crystal, space group, functional, estimated band-gap energy [eV]
Ca2Ta7Al2Cr8Sn3, P-4m2, ML-r2SCAN, 0.00
Ag5AuAl2, Pbam, ML-r2SCAN, 0.00
Ni9Al2As, P4/mmm, ML-r2SCAN, 0.00
CaVF6, R-3m, ML-r2SCAN+U, 1.39
Mg4Nb8Fe18Te2Ir, P4/mmm, ML-r2SCAN, 0.00
YGe2O5N, Pna21, ML-r2SCAN, 3.34
LaNb7V7AsO32, P1, ML-r2SCAN+U, 0.85
Nb3SbS6, R-3m, ML-r2SCAN+rVV10, 0.00